- amorphous Si75Y17B8 oxynitride with 55% N: ML-r²SCAN with HSE06's shift (remark: a learned potential made the glass; this method failed a lab check) estimated Eg (Tauc) 4.64 eV